Estimates from a network trained on simulations for materials that may not exist (not simulated directly):

LuAlO3 (Pnma), (100) surface, from the bulk band edges | ML-HSE06 | ionization potential: 7.84 eV
CaSn2Te3 (P-3m1, No. 164), (01-12) facet, from the bulk band edges | ML-HSE06 | ionization potential: 4.00 eV
trirutile-type Bi2MgO6, (110) facet, from the bulk band edges | ML-HSE06 | ionization potential: 8.76 eV
ordered Na0.5K0.5F2 (I4/mcm, No. 140), (211) facet, from the bulk band edges | ML-HSE06 | ionization potential: 9.59 eV
Mg4B6O12Se (I-43m), (110) surface, from the bulk band edges | ML-HSE06 | ionization potential: 8.10 eV
SrGa2S4 (P43212), (116) surface, from the bulk band edges | ML-r²SCAN+rVV10 | ionization potential: 6.49 eV
LaKO2 (P63/mmc), (0001) surface, from the bulk band edges | ML-HSE06 | ionization potential: 2.53 eV
MgB2SnN4 (I-42m, No. 121), (101) facet, from the bulk band edges | ML-r2SCAN | ionization potential: 5.34 eV
ScTi2Tl3Sn2O12 (P-1, No. 2), (001) facet, from the bulk band edges | ML-r2SCAN | ionization potential: 5.37 eV
SnGeSi2 (Pna21), (210) surface, from the bulk band edges | ML-HSE06 | ionization potential: 4.86 eV
SrTiGeO5 (C2/c, No. 15), (31-1) facet, from the bulk band edges | ML-HSE06 | ionization potential: 8.15 eV
Mn4OS3 (Pmn21, No. 31), (010) facet, from the bulk band edges | ML-r2SCAN | ionization potential: 5.65 eV
ordered Si0.5Ge0.5C (Fmm2, No. 42), (010) facet, from the bulk band edges | ML-HSE06 | ionization potential: 6.12 eV
C14H15N3OS (I-4, No. 82), (100) facet, from the bulk band edges | ML-HSE06 | ionization potential: 5.79 eV
AsVO5 (Pnma, No. 62), (100) facet, from the bulk band edges | ML-HSE06 | ionization potential: 10.16 eV
Ac2ScGaO6 (P21/c, No. 14), (001) facet, from the bulk band edges | ML-r²SCAN+U | ionization potential: 5.14 eV
CaMgF4 (Cmc21), (110) surface, from the bulk band edges | ML-r2SCAN | ionization potential: 8.44 eV
HoBiSe3 (R3m, No. 160), (10-11) facet, from the bulk band edges | ML-HSE06 (remark: 4f levels left out) | ionization potential: 5.73 eV
Na2CuF2Cl2 (Cmce), (001) surface, from the bulk band edges | ML-HSE06 | ionization potential: 8.00 eV
InGaS3 (C2/m, No. 12), (20-1) facet, from the bulk band edges | ML-HSE06 | ionization potential: 6.97 eV
Na2Bi5AuO11 (P21212, No. 18), (100) facet, from the bulk band edges | ML-r2SCAN | ionization potential: 5.01 eV
CsCa2IO6 (P21/c, No. 14), (010) facet, from the bulk band edges | ML-HSE06 | ionization potential: 6.90 eV
BeTiN2 (I-42d, No. 122), (102) facet, from the bulk band edges | ML-r2SCAN | ionization potential: 5.07 eV
Zn4Fe7Te3Se9 (P21/c, No. 14), (001) facet, from the bulk band edges | ML-HSE06 | ionization potential: 5.96 eV
KFe4(PO4)3 (P21/c, No. 14), (011) facet, from the bulk band edges | ML-r2SCAN | ionization potential: 4.43 eV
C30H37NO6 (P1), (111) surface, from the bulk band edges | ML-r2SCAN | ionization potential: 5.39 eV
SrBiVO5 (P-1, No. 2), (001) facet, from the bulk band edges | ML-HSE06 | ionization potential: 6.66 eV
YAg5Se4 (Immm, No. 71), (100) facet, from the bulk band edges | ML-HSE06 | ionization potential: 5.36 eV
CaSnO3 (P21/c), (010) surface, from the bulk band edges | ML-HSE06 | ionization potential: 7.57 eV
MgHfN2 (R-3m, No. 166), (10-14) facet, from the bulk band edges | ML-r2SCAN | ionization potential: 4.34 eV
LuTa6Cl18 (R-3, No. 148), (10-14) facet, from the bulk band edges | ML-HSE06 | ionization potential: 5.69 eV
RbPb2PuBr8 (P2/m), (210) surface, from the bulk band edges | ML-r²SCAN+rVV10 | ionization potential: 5.77 eV